| Crystal | Space group | Case | Theory | Phonon thermal conductivity of the isotopically pure crystal [W m-1 K-1] |
|---|---|---|---|---|
| Na2AsTe3 | P21/c | at 300 K | ML-r²SCAN+rVV10 | 0.43 |